README: all listed values are machine-learned estimates of what the stated method would give and should not be cited as calculations or measurements. Some random noise has been added.

The value we adopt for the estimated HSE06 neutral-state binding energy of an adsorbed copper atom immediately neighbouring sulfur occupying one Mo site in monolayer MoTe$_{2}$ is 2.2 eV.
For a system consisting of a substitutional tantalum impurity at the lanthanum site next to interstitial carbon in hexagonal La2O3, the estimated HSE06 association energy for neutral pair from neutral constituents (positive = bound) is 4.5 eV.
Result for In on Zn's site next to Te on O's site in wurtzite ZnO (P63mc), estimated HSE06 level, binding energy Eb (neutral defects, energy released on pairing): -0.16 eV.
For the nearest-neighbour configuration of the gallium-on-Mo substitution and a single nitrogen atom replacing S in monolayer MoS$_{2}$, the neutral complex binding energy at the estimated HSE06 level of theory is 1.1 eV.
If estimated HSE06 is used for Si on O's site next to interstitial Zr in β-Ga2O3 (C2/m), the resulting binding energy E<sub>b</sub> (neutral defects, positive = bound) is 0.89 eV.
The estimated HSE06 functional places the complex binding energy for neutral pair from neutral constituents (positive if bound) for Co on Ge's site next to Se on O's site in alpha-quartz GeO2 (P3121) at 1.41 eV.
The estimated HSE06 functional places the E_b for neutral defects (> 0 is attractive) for Ni on Ce's site next to interstitial C in ceria (CeO2) (Fm-3m) at 3.31 eV.
In the estimated HSE06 description of a defect pair of a Cu dopant on a Mo site and a Na interstitial (Cu_Mo–Naᵢ) in 2H-molybdenum disulfide (P6₃/mmc, no. 194), the binding energy for neutral defects (isolated defects minus complex) is about 1.2 eV.
Going by estimated HSE06, the pairwise binding energy for the bromine-on-S substitution adjacent to a single fluorine atom replacing S in monolayer WS$_{2}$ (remark: all defects neutral) should be 1.2 eV.
Property: complex binding energy (sum of the two neutral formation energies minus that of the neutral pair); system: an extra hydrogen atom on the monolayer with nitrogen occupying one S site as its nearest neighbour in monolayer WS$_{2}$; estimated HSE06 value: 3.4 eV.
If estimated HSE06 is used for the H_{O}-As_{Ce} associate in ceria (cerium dioxide), the resulting pair binding energy (neutral defects, positive means attraction) is 2.29 eV.
This section concerns the Ta–Li complex (Ta<sub>i</sub>–Li<sub>i</sub>) in cuprite (Cu<sub>2</sub>O), whose association energy (neutral defects, positive means attraction) in estimated HSE06 is 1.5 eV.
Evaluating the pairing energy (neutral defects, positive means attraction) for the selenium-carbon pair (Se_{O}–Cᵢ) in ceria (CeO₂) (Fm3̄m, No. 225) with estimated HSE06 gives 0.1 eV.
The table lists the estimated HSE06 complex binding energy (neutral defects, positive if bound) for a vacancy of Zn next to Ta on Zn's site in ZnTe (F-43m) as about 2.59 eV.
Modelling a Re atom occupying a Ga lattice site next to a Br atom occupying an As lattice site in CuAu-type In0.5Ga0.5As (ordered alloy structure) with estimated HSE06, one finds that the Eb (neutral defects, positive = bound) is about -0.3 eV.
For a Te(F)-N(i) pair in CaF2 (calcium difluoride) (#225), the binding energy (positive if they attract) (between neutral defects) expected from estimated HSE06 is about 3.6 eV.
In estimated HSE06, the complex binding energy (neutral defects, isolated defects minus complex) associated with the Naᵢ-P_O complex in C-type Sc₂O₃ is 2.53 eV.
